Estimates, from a fitted model

What's the ML-estimated Debye temperature θ_D of Cu2Zr4O (Fd-3m)? It's 334 K.